{"compound": "amorphous gallium-antimony-tellurium-sulfur (14 at.% Ga, 13 at.% Sb, 15 at.% Te and 58 at.% S)", "method": "an ML model of a learned potential", "density [g cm⁻³]": 3.92}